Estimates from a network trained on simulations for known or invented materials (not simulated directly)

Ca₄Ta₂O₉(0001) slab in P3̄c1, #165 by ML-BEEF-vdW, on RPBE's structures -> adsorption energy of H by BEEF-vdW 1.22 eV